Task: estimate the ML-r2SCAN+rVV10 result for Li10H12O4W (space group P2_1, #4).
Answer: CB1–CB2 separation 0.1 eV

Q: What does ML-r2SCAN give for LiZn2Ga6AgS12 (space group P-1, #2)?
A: The CB1–CB2 separation is 0.6 eV.

Q: What does ML-r2SCAN give for MgCdS2 (space group Pmc2_1, #26)?
A: The CB1–CB2 separation is 1.2 eV.

Q: What does ML-r2SCAN+rVV10 give for Ba2ICl3 (space group P-4m2, #115)?
A: The CB1–CB2 separation is 0.2 eV.

Task: estimate the ML-r2SCAN+rVV10 result for C13H9BrOMo (space group P2_1, #4).
Answer: CB1–CB2 separation 0.0 eV

Task: estimate the ML-r2SCAN+rVV10 result for KNaLu2Cl8 (space group R-3, #148).
Answer: CB1–CB2 separation 0.0 eV

Task: estimate the ML-r2SCAN result for Cs2Zn3F8 (space group C2/m, #12).
Answer: CB1–CB2 separation 2.6 eV

Task: estimate the ML-r2SCAN+rVV10 result for Tl3GeSe3 (space group P2_1/c, #14).
Answer: CB1–CB2 separation 0.1 eV

Q: What does ML-r2SCAN+rVV10 give for Rb2PdBi (space group Cmcm, #63)?
A: The CB1–CB2 separation is 0.2 eV.

Q: What does ML-r2SCAN+rVV10 give for CsBiBe2Br8 (space group R-3, #148)?
A: The CB1–CB2 separation is 0.1 eV.

Task: estimate the ML-r2SCAN result for LaSbOTe (space group P4/nmm, #129).
Answer: CB1–CB2 separation 0.1 eV

Q: What does ML-r2SCAN give for Ag8Bi7NbF32 (space group I4/mmm, #139)?
A: The CB1–CB2 separation is 0.1 eV.

Task: estimate the ML-r2SCAN+rVV10 result for Ba4Se3S (space group P6_3/m, #176).
Answer: CB1–CB2 separation 0.0 eV

Task: estimate the ML-r2SCAN result for BaSr2Zr2O7 (space group Imm2, #44).
Answer: CB1–CB2 separation 0.1 eV

Task: estimate the ML-r2SCAN result for KAsO3 (space group P2_1/c, #14).
Answer: CB1–CB2 separation 0.5 eV

Q: What does ML-r2SCAN+rVV10 give for FeAuBr8 (space group P2_1/m, #11)?
A: The CB1–CB2 separation is 0.0 eV.